Surrogate-model predictions

Formula	Theory	Remark	Result
O-terminated PtCoO₂(0001) (delafossite structure) with a Cd(0001) overlayer	surrogate r2SCAN+rVV10	this method has passed no lab check, and failed one on pairs that react	interface separation energy 2.37 J/m2
P63/mmc Ti2AlN(0001) on P-6m2 WN(10-10)	surrogate r2SCAN+rVV10	-	work of separation per unit area 4.86 J/m2
Immm Nb₃B₄(101)/Pnma BaH₂(011) stack	surrogate r2SCAN+rVV10	this method failed a lab check: work of separation	work of separation per unit area 1.76 J/m2
Cmce CoGe₂(110)/P6₃/mmc RhTe(10-10) stack	surrogate r2SCAN+rVV10	-	work of separation per unit area 1.64 J/m2
P2₁/m ZrTe₃(001)/P-6m2 MoC(10-10) stack	surrogate r2SCAN+rVV10	-	work of separation per unit area 0.75 J/m2
R32 Ni₃Se₂(01-12)/P-3m1 CaMg₂Bi₂(0001) stack	surrogate r2SCAN+rVV10	this method failed a lab check: work of separation	work of separation per unit area 0.54 J/m2
P6₃/mmc Cr₂AlC(0001)/R-3 ZnTiO₃(10-14) stack	surrogate r2SCAN+rVV10	this method failed a lab check: work of separation	work of separation per unit area 2.4 J/m2
P4/mbm Ta₃B₂(110)/Cmcm TaB(001) stack	surrogate r2SCAN+rVV10	-	work of separation per unit area 6.14 J/m2
Fm-3m Ca(111)/Im-3m Cs(110) stack	surrogate r2SCAN+rVV10	-	work of separation per unit area 0.36 J/m2
HfC(110) (rock salt structure) with an Au(001) overlayer	surrogate r2SCAN+rVV10	this method has passed no lab check, and failed one on pairs that react	interface separation energy 3.14 J/m2
Pm-3m Ti₃InN(100)/Fd-3m MgAl₂O₄(100) stack	surrogate r2SCAN+rVV10	this method failed a lab check: work of separation	work of separation per unit area 2.43 J/m2
Pnnm NiSb₂(101)/I4/m Ti₄O₅(100) stack	surrogate r2SCAN+rVV10	-	work of separation per unit area 1.67 J/m2
I4/mcm Cr5B3(112) on P63/mmc Tb(0001)	surrogate r2SCAN+rVV10	-	work of separation per unit area 4.09 J/m2
Fm-3m ScS(100) on Fd-3m Bi2Ir2O7(111)	surrogate r2SCAN+rVV10	-	work of separation per unit area 3.12 J/m2
Fd-3m YPt₂(111)/P-3m1 CaMg₂Bi₂(0001) stack	surrogate r2SCAN+rVV10	this method failed a lab check: work of separation	work of separation per unit area 1.7 J/m2
Fm-3m Pd(100)/R-3c Ba₃W₂O₉(01-12) stack	surrogate r2SCAN+rVV10	this method failed a lab check: work of separation	work of separation per unit area 0.79 J/m2
Fm-3m DyH₂(110)/Fd-3m LuIr₂(110) stack	surrogate r2SCAN+rVV10	-	work of separation per unit area 3.09 J/m2
Fd-3m LaPt2(110) on Pnma SrNbO3(100)	surrogate r2SCAN+rVV10	-	work of separation per unit area 2.39 J/m2
C2/c Ta₆S(001)/Fm-3m Ag(110) stack	surrogate r2SCAN+rVV10	-	work of separation per unit area 3.26 J/m2
I4₁/amd Mo₂N(100)/P6₃/mmc Zr₂InN(0001) stack	surrogate r2SCAN+rVV10	-	work of separation per unit area 4.66 J/m2
Fm-3m Co(100)/I4₁/amd YSi₂(001) stack	surrogate r2SCAN+rVV10	-	work of separation per unit area 3.84 J/m2
P63/mmc Pm(0001) on P-1 In4Sn3O12(01-1)	surrogate r2SCAN+rVV10	this method failed a lab check: work of separation	work of separation per unit area 3.9 J/m2
P2₁/c As₂Se₃(010)/Fm-3m Rb₂Te(110) stack	surrogate r2SCAN+rVV10	-	work of separation per unit area 0.35 J/m2
Pm-3m VTc(111)/Fd-3m HfMo₂(110) stack	surrogate r2SCAN+rVV10	-	work of separation per unit area 5.52 J/m2